Machine-learning estimates, not calculations

formula & functional & remark & ideal work of separation [J/m^2] \\
\hline
P4/mbm Nb3Si2(100)/C2/c Y2GeO5(10-1) interface & ML-estimated r²SCAN+rVV10 & this method failed a lab check: work of separation & 2 \\
Pm-3m RuAl(110) on P-31m BaSb2O6(10-11) & ML-estimated r²SCAN+rVV10 & this method failed a lab check: work of separation & 2.1 \\
P-3m1 BaMg2Sb2(0001)/R-3m KPrTe2(0001) interface & ML-estimated r²SCAN+rVV10 & - & 0.4 \\
P2_13 RuSi(110)/P4/nmm LaCuOS(102) interface & ML-estimated r²SCAN+rVV10 & - & 1.4 \\